1. film of a-Ti0.5Ta0.5O1.93N0.21 on Si: ML-r²SCAN with hybrid band edges (remark: a learned potential made the glass; this method failed a lab check) conduction band offset (barrier for electrons) 0.2 eV
2. Sr3Ca5Cu2Sn5 (C2): ML-r2SCAN meta-GGA (remark: without LO-TO splitting) highest phonon wavenumber at q = 0 (without LO–TO splitting) 208 cm-1
3. Tl2FeGaO4 (C2/m), neutral O vacancy, O-rich: ML-r2SCAN meta-GGA defect formation energy 3.5 eV
4. YInAs2 (P3m1), (11-21) face: ML-r2SCAN meta-GGA γ_surf 0.7 J m-2
5. melt-quenched amorphous silicon gallium oxide (Ga/(Si+Ga) = 0.23): ML-r²SCAN+rVV10 (remark: a learned potential made the glass) Young's modulus (Y) 64 GPa
6. melt-quenched amorphous Si–As–Se (18 at.% Si, 43 at.% As and 39 at.% Se): ML-HSE06 hybrid DFT (remark: a learned potential made the glass) estimated Eg (without band tails) 2.2 eV
7. Be4AlC2HS (P6_3mc): ML-r2SCAN meta-GGA E_form -0.3 eV/atom
8. FrSrAs (Pnma): ML-r²SCAN+rVV10 CBM effective mass 0.21 m₀
9. Th3TeO8 (Cm): ML-r2SCAN meta-GGA ε∞ 4.5
10. CuZn (110) bonded to LiGaO2 (100): ML-r²SCAN+rVV10 with HSE06 band edges Schottky barrier height for electrons 1.8 eV
11. K2SrPaSe4 (P2/m): ML-r²SCAN+rVV10 E_form -1.8 eV/atom
12. Pt3SbAs5 (P31m), (0001) face: ML-RPBE CO adsorption energy (RPBE) -0.1 eV
13. NbP (001) (I4_1md) contact on AgCuS (100) (Cmcm): ML-r²SCAN+rVV10 with HSE06 band edges (remark: this method failed a lab check) Schottky barrier height for electrons 0.5 eV
14. Ca6Ag2Al (P4/mmm), (102) face: ML-RPBE chlorine adsorption energy calculated with the RPBE functional -2.8 eV
15. Ta5Si3 (101) (I4/mcm) on a TiTe2 (0001) (P-3m1) substrate: ML-r²SCAN+rVV10 (remark: this method failed a lab check) interfacial work of separation 1.6 J m-2
16. interface of β-Al1.25In0.5Ga0.25O3 with β-Al0.75Ga1.25O3, (001) orientation, at the in-plane lattice constant of β-Al0.25Ga1.75O3: an ML model of a dielectric-dependent hybrid + SOC (remark: this method failed a lab check) ΔEv (β-Al1.25In0.5Ga0.25O3 relative to β-Al0.75Ga1.25O3) 0.0 eV
17. PbS2 (P-3m1), (0001) face, from the bulk band edges: ML-HSE06 hybrid DFT ionisation energy 7.0 eV
18. LaP (100) (Fm-3m) grown on Ba4As2O (001) (I4/mmm): ML-r²SCAN+rVV10 with HSE06 band edges ΔEv (LaP relative to Ba4As2O) 0.2 eV
19. Mg4BeNiB14Pd4 (P3), B/Be site exchange, charge: 0: ML-r2SCAN meta-GGA formation energy of a close antisite pair 0.9 eV
20. Cs2BeCdSeS4 (P-1): ML-r2SCAN meta-GGA static dielectric constant κ 7
21. TiCr7TeMoO18 (P2_1/m): ML-r²SCAN+rVV10 incompressibility 186 GPa
22. interface of GaAs0.5Sb0.5 with ZnSe0.625Te0.375, (001) orientation, at the in-plane lattice constant of GaAs: ML-HSE06 + SOC (remark: this method failed a lab check) ΔEv (GaAs0.5Sb0.5 relative to ZnSe0.625Te0.375) 0.9 eV
23. RbInCuAgTe6 (P-3m1): ML-HSE06 hybrid DFT estimated VBM–CBM gap 0.2 eV
24. YCu2ScTe2Se2 (R3m), interstitial As: an ML model of the study of a defect (r²SCAN, against HSE06's band edges) (remark: further charges may be stable) defect formation enthalpy at mid-gap EF under the growth conditions most favourable to the defect 1.9 eV